Surrogate-model predictions

monoclinic InGaZnO4 (space group P2/m), Li_i-Sc_Ga complex, ordered arrangement of the alloy atoms; ML-estimated HSE; binding energy (positive if they attract) (Sc_Ga(0) + Li_i(+1) → Sc_Ga–Li_i(+1)) 0.06 eV
monoclinic HfO2 (space group P21/c), vacancy of Hf next to interstitial O; ML-HSE; binding energy (positive if they attract) (between neutral defects) 1.94 eV
β-Ga2O3 (space group C2/m), Ga_i-F_i complex; estimated HSE; binding energy (positive if they attract) (Fermi level at mid-gap) 1.74 eV
4H-SiC, V_Si-Na_Si complex; estimated HSE; binding energy (positive if they attract) (Na_Si(0) + v_Si(0) → Na_Si–v_Si(0)) 2.03 eV
wurtzite GaN (space group P63mc), F on N's site next to interstitial Be; estimated HSE; binding energy (positive if they attract) (F_N(+2) + Be_i(+2) → F_N–Be_i(+4)) -1.8 eV
h-BN, V_N-Ca_B complex; ML-predicted HSE; binding energy (positive if they attract) (between neutral defects) 6.18 eV
α-quartz SiO2 (space group P3221), interstitial Cr next to interstitial Li; ML-HSE; binding energy (positive if they attract) (between neutral defects) 2.16 eV
alpha-Al2O3 (space group R-3c), Y_Al-Li_Al complex; ML-estimated HSE; binding energy (positive if they attract) (Li_Al(-2) + Y_Al(0) → Li_Al–Y_Al(-2)) 0.24 eV
w-AlN, Zr_Al-Fe_Al complex; ML-estimated HSE; binding energy (positive if they attract) (Fe_Al(-1) + Zr_Al(-1) → Fe_Al–Zr_Al(-2)) 0.38 eV
monoclinic HfZrO4 (space group Pc), Be_Zr-As_O complex, ordered arrangement of the alloy atoms; surrogate HSE; binding energy (positive if they attract) (As_O(-1) + Be_Zr(-2) → As_O–Be_Zr(-3)) 0.53 eV
ZB GaAs, Se_As-Sc_Ga complex; ML-HSE; binding energy (positive if they attract) (Sc_Ga(0) + Se_As(+1) → Sc_Ga–Se_As(+1)) 0.18 eV
orthorhombic Si2N2O (space group Cmc2_1), N_Si-Hf_Si complex; ML-predicted HSE; binding energy (positive if they attract) (Hf_Si(0) + N_Si(+1) → Hf_Si–N_Si(+1)) 0.78 eV
zincite (ZnO), Cd_Zn-Al_Zn complex; surrogate HSE; binding energy (positive if they attract) (Al_Zn(+1) + Cd_Zn(0) → Al_Zn–Cd_Zn(+1)) 0.09 eV